Machine-learning estimates, not calculations

formula; theory; remark; ideal work of separation [J/m^2]
Ta2N(10-10) [P-31m]/PdHg(110) [P4/mmm]; ML-r2SCAN+rVV10; -; 2.7
C(0001) [P63/mmc]/KAlF4(001) [P4/mbm]; ML-r2SCAN+rVV10; this method failed a lab check: work of separation; 0.2
Fd-3m ScNi2(100) on I4/mcm Ni2B(101); ML-r2SCAN+rVV10; -; 4
P213 CoSi(100) on P-6m2 LiPd(10-10); ML-r2SCAN+rVV10; -; 3.1
P42/mnm MoO2(101) on P63/mmc RhTe(10-10); ML-r2SCAN+rVV10; -; 0.9
Tl(0001)/Sn-ended Ti2SnC(0001) interface; ML-r2SCAN+rVV10; this method has passed no lab check, and failed one on pairs that react; 1.2
Fd-3m ScNi2(100) on P-3m1 Nd2O2S(0001); ML-r2SCAN+rVV10; this method failed a lab check: work of separation; 1.8
Cr3C2(001) [Pnma]/MgGeP2(110) [I-42d]; ML-r2SCAN+rVV10; this method failed a lab check: work of separation; 2.9
Cmce KO(111) on Fm-3m CaF2(111); ML-r2SCAN+rVV10; -; 0.3
R-3m AgInO2(01-12) on I4/mmm Bi2O2Se(112); ML-r2SCAN+rVV10; -; 0.9
Ce(001) on O-ended PdCoO2(0001) (delafossite structure); ML-r2SCAN+rVV10; this method has passed no lab check, and failed one on pairs that react; 5.4
Bi(01-12) [R-3m]/Ba4As2O(001) [I4/mmm]; ML-r2SCAN+rVV10; this method failed a lab check: work of separation; 0.8
SrCl2(110) [Fm-3m]/CdS(110) [F-43m]; ML-r2SCAN+rVV10; -; 0.4
VB(001) [Cmcm]/SrF2(110) [Fm-3m]; ML-r2SCAN+rVV10; this method failed a lab check: work of separation; 1
Nb4N5(001) [I4/m]/ThNiSn(110) [F-43m]; ML-r2SCAN+rVV10; this method failed a lab check: work of separation; 2.1
Fe(110) [Im-3m]/VB(010) [Cmcm]; ML-r2SCAN+rVV10; -; 6.1